Neural-network predictions for possibly hypothetical materials (not calculations)

With ML-DFT (r2SCAN), we obtain for Pd₇Cu₄Ta in C2/m, monoclinic a bare conduction-electron plasma energy E_p of 4.0 eV.

With ML-DFT (r2SCAN), we obtain for Fe₂Pd₅Pt in Pbam, orthorhombic a maximum plasma energy ħω_p of 5.1 eV.

Calculations on CoNi₇Pd₁₄Pt₂ in P2/m, monoclinic with ML-DFT (r2SCAN) yield a maximum local magnetic moment of 2.2 Bohr magnetons.

Calculations on Ti₉Fe₂Cu₄P₇ in I4/m, tetragonal with ML-DFT (r2SCAN) yield a DOS at the Fermi level of 0.51 per eV per atom.

With ML-DFT (r2SCAN), we obtain for Y₄CoCu₂ in C2/m, monoclinic a ratio of bulk to shear moduli (K/G) of 2.8.

Calculations on SrMg3In9 in P-6m2 with ML-DFT (r2SCAN) yield a Q_LSP (−ε′/ε″) at 633 nm of 1.4.

With ML-DFT (r2SCAN), we obtain for NdOGa in Pnma a ratio of bulk to shear moduli (K/G) of 2.0.

With ML-r²SCAN+rVV10, we obtain for Sb₅AlTe₄ in I4/m, tetragonal a modulus of elasticity of 57 GPa.